Machine-learning estimates, not calculations

{"formula": "titanium monoboride (001) (Pnma)/ScNiSb(100) (F-43m) interface", "xc": "estimated r2SCAN+rVV10", "remark": "this method failed a lab check: work of separation", "interfacial work of separation [J m-2]": 3.65}